Rough figures, taken from calculations and perturbed at random.

With approximate r2SCAN, the E$_{v}$(Si$_{0.5}$Ge$_{0.5}$) - E$_{v}$(Ge) for the Si$_{0.5}$Ge$_{0.5}$/Ge(001) interface (remark: the alloy is an ordered stand-in) is -0.1 eV.
For the Ge/Si(001) heterojunction, we find the approximate r2SCAN E$_{v}$(Ge) - E$_{v}$(Si) to be 0.90 eV.
Approximate HSE06 puts the E$_{v}$(Si$_{0.5}$Ge$_{0.5}$) - E$_{v}$(Si) for the Si$_{0.5}$Ge$_{0.5}$/Si(110) interface (remark: the alloy is an ordered stand-in) at about 0.34 eV.
Q: What is the approximate r2SCAN E$_{v}$(GaAs) - E$_{v}$(Ge) for the interface of GaAs on Ge(110)? A: -0.66 eV.
Approximate HSE06 puts the E$_{v}$(GaP) - E$_{v}$(Si) for the GaP/Si(001) interface at about -0.82 eV.
The predicted E$_{v}$(Al$_{0.25}$Ga$_{0.75}$As) - E$_{v}$(GaAs) for the Al$_{0.25}$Ga$_{0.75}$As/GaAs(001) interface, using approximate r2SCAN, is -0.18 eV.
Approximate HSE06 | the AlN/GaN(0001) interface | E$_{v}$(AlN) - E$_{v}$(GaN) | -0.5 eV
The E$_{v}$(GaP) - E$_{v}$(Si) obtained with approximate HSE06 for the GaP/Si(001) interface is -0.69 eV.
[approximate r2SCAN] The E$_{v}$(Si) - E$_{v}$(Si$_{0.75}$Ge$_{0.25}$) for the interface of Si on Si0.75Ge0.25(001) (remark: the alloy is an ordered stand-in) is -0.06 eV.
In the case of the GaP/Si(001) interface, the E$_{v}$(GaP) - E$_{v}$(Si) from approximate HSE06 is about -0.81 eV.
For the interface of In0.5Ga0.5As on InP(001), the approximate r2SCAN E$_{v}$(In$_{0.5}$Ga$_{0.5}$As) - E$_{v}$(InP) is 0.3 eV.
For the AlN/GaN(0001) interface, we find the approximate r2SCAN E$_{v}$(AlN) - E$_{v}$(GaN) to be about -0.62 eV.
For the E$_{v}$(In$_{0.25}$Ga$_{0.75}$As) - E$_{v}$(GaAs) of the In$_{0.25}$Ga$_{0.75}$As/GaAs(001) interface, approximate r2SCAN yields about 0.15 eV.
Note on the Ge/Si(001) heterojunction: E$_{v}$(Ge) - E$_{v}$(Si) with approximate r2SCAN is about 0.79 eV.
